formula  space group  functional  F_vib(298 K) [meV per atom]
C10H8N4I4  P-1  ML-DFT (r2SCAN)  147
CaMg2N2  P-3m1  ML-DFT (r2SCAN)  43